Surrogate-model predictions

Q: What does ML-estimated HSE06 give for the Be_Zr-W_Zr complex in monoclinic ZrO2?
A: The pair binding energy at total charge -3 is -0.14 eV.

Task: estimate the estimated HSE06 result for a nearest-neighbor pair of interstitial Co and a Si atom occupying an Al site in alpha-Al2O3 (R-3c).
Answer: binding energy evaluated at the valence band's top -1.1 eV

Task: estimate the ML-estimated HSE06 result for the nearest-neighbour configuration of an extra H atom between lattice sites and the K_Hf substitutional defect in monoclinic HfO2 (P21/c) (remark: shallow levels aren't counted).
Answer: E(+2/+1) − E_VBM 0.67 eV

Q: What does ML-estimated HSE06 give for B on In's site next to Ga on In's site in bixbyite In2O3?
A: The binding energy (positive if they attract) (Fermi level at the conduction band's bottom) is 0.03 eV.

Task: estimate the ML-HSE06 result for the 1NN complex of one F atom in an interstitial position with Y at a site normally held by In in crystalline InGaZnO4, with Ga and Zn ordered in rows.
Answer: binding energy (attraction positive) for Y_In(0) + F_i(0) → Y_In–F_i(0) 0.52 eV

Q: What does ML-r²SCAN give for vanadium migration by the interstitial mechanism in BeO (P63mc) (wurtzite, charge +2)?
A: The migration barrier is 1.83 eV.

Q: What does estimated HSE06 give for a complex of B substituting for N and a Ni interstitial in h-BN (P63/mmc)?
A: The energy lowering upon pairing, B_N(+1) + Ni_i(+1) → B_N–Ni_i(+2) is 1.72 eV.

Task: estimate the ML-HSE06 result for a N_O substitution beside substitutional In on the Hf sublattice in HfZrO4 (Pc) (an ordered alloy) (remark: shallow levels aren't counted).
Answer: position of the +2/+1 level above the VBM 1.96 eV